Values estimated by a neural network for materials that may not exist:

Compound	Symmetry	Method	Effective mass of electrons [m_e]
Bi$_2$C$_3$O$_{15}$Si$_2$Zn$_2$	P2$_1$/c	ML-r2SCAN meta-GGA	1.98
ClF$_3$Tc	Pc	ML-r²SCAN+rVV10	14.3
RbLuF4	Cmcm	ML-r2SCAN meta-GGA	0.57
Li16La8Zn7CdTe32	P2/m	ML-r²SCAN+rVV10	0.65
Na3Mg2MoO6	C2/m	ML-r²SCAN+U	5.8
GeNiO$_5$Tl$_2$	P2$_1$	ML-r²SCAN+U	0.57
Bi$_3$InSe$_6$	Cmc2$_1$	ML-r2SCAN meta-GGA	0.33
BaBiCuSe3	P21/m	ML-r²SCAN+rVV10	0.37
H$_{24}$C$_{22}$BrN$_5$O$_9$	P3m1	ML-r²SCAN+rVV10	11.0
BBi$_2$EuGa$_2$O$_{18}$S$_3$	C2/c	ML-r2SCAN meta-GGA	28
PtSnO4(CO2)	P63mc	ML-r²SCAN+rVV10	0.94
KPrSe$_2$	P$\bar{4}$2m	ML-r²SCAN+rVV10	0.54
I$_4$KMnRb	P2$_1$/m	ML-r²SCAN+U+rVV10	1.12
C$_8$H$_8$Ir$_2$N$_{16}$	P2$_1$/c	ML-r²SCAN+rVV10	9.4
C$_{13}$H$_{12}$F$_3$N$_5$	P$\bar{1}$	ML-r²SCAN+rVV10	7.0
RbNaCeBr6	P-31c	ML-r²SCAN+rVV10	48
BaPtSe$_3$	P6$_3$/mmc	ML-r2SCAN meta-GGA	0.42
Ba$_2$CaH$_6$	P$\bar{3}$m1	ML-r2SCAN meta-GGA	0.55
Gd6Cr3O8F10	Cm	ML-r²SCAN+U	10.1
LaV2O6(BrO3)	Pbcm	ML-r2SCAN meta-GGA	5.5
Gd2Cr3O12	Pba2	ML-r2SCAN meta-GGA	3.9
CsGaTeS	C2/c	ML-r2SCAN meta-GGA	0.65
N$_4$Na$_2$NbNp	P2/m	ML-r2SCAN meta-GGA	1.23
Bi$_2$In$_2$O$_{17}$Sn$_2$W$_3$	P4$_2$/nnm	ML-r2SCAN meta-GGA	1.61